| crystal | symmetry | theory | remark | result |
|---|---|---|---|---|
| Fm-3m Pt(110) on P2/c GdTaO4(001), fit 2 | - | ML-r2SCAN+rVV10 with HSE06 band edges | this method failed a lab check; 4f levels left out | Schottky barrier Φ_n 2.1 eV |
| Ca4As2O | I4/mmm | ML-DFT-r2SCAN | - | bulk modulus K 62 GPa |